Q: What does ML-r2SCAN meta-GGA give for Fe₅RbTe₈ (C2/m, #12)?
A: The vibrational free energy at 100 K is 13 meV atom⁻¹.

Q: What does ML-r2SCAN meta-GGA give for AgHfS₄Sc (Imma, #74)?
A: The vibrational free energy at 100 K is 33 meV atom⁻¹.

Q: What does ML-r²SCAN+rVV10 give for C₁₂H₈CdI₂N₄O (P2₁, #4)?
A: The vibrational free energy at 100 K is 177 meV atom⁻¹.

Q: What does ML-r²SCAN+rVV10 give for FGaSe (P3m1, #156)?
A: The vibrational free energy at 100 K is 34 meV atom⁻¹.

Task: estimate the ML-r²SCAN+U result for As₂O₂₄RbW₇ (P3̄m1, #164).
Answer: vibrational free energy at 100 K 67 meV atom⁻¹

Q: What does ML-r²SCAN+U give for CrInO₆Sb (P4₂nm, #102)?
A: The vibrational free energy at 100 K is 71 meV atom⁻¹.

Q: What does ML-r2SCAN meta-GGA give for CaTiO3 (Pm-3m)?
A: The vibrational free energy at 100 K is 60 meV atom⁻¹.

Q: What does ML-r2SCAN meta-GGA give for Ag₂CS₄Sn (Pmn2₁, #31)?
A: The vibrational free energy at 100 K is 36 meV atom⁻¹.

Q: What does ML-r2SCAN meta-GGA give for SiOS (C2221)?
A: The vibrational free energy at 100 K is 78 meV atom⁻¹.

Task: estimate the ML-r2SCAN meta-GGA result for CaO₁₃Si₃Y₄ (P6₃, #173).
Answer: vibrational free energy at 100 K 77 meV atom⁻¹

Q: What does ML-r2SCAN meta-GGA give for BaFe₂O₄ (P1, #1)?
A: The vibrational free energy at 100 K is 56 meV atom⁻¹.

Task: estimate the ML-r²SCAN+U result for La₂MgO₆ (C2/c, #15).
Answer: vibrational free energy at 100 K 57 meV atom⁻¹

Q: What does ML-r2SCAN meta-GGA give for Ba₃O₃S₄Si₂ (P6₃, #173)?
A: The vibrational free energy at 100 K is 51 meV atom⁻¹.

Task: estimate the ML-r2SCAN meta-GGA result for Cl₂Li₅N (Immm, #71).
Answer: vibrational free energy at 100 K 56 meV atom⁻¹

Q: What does ML-r2SCAN meta-GGA give for In2(HSbO3)3 (P63/m)?
A: The vibrational free energy at 100 K is 99 meV atom⁻¹.

Q: What does ML-r2SCAN meta-GGA give for CsN₄O₂Pa₃ (P2₁/c, #14)?
A: The vibrational free energy at 100 K is 51 meV atom⁻¹.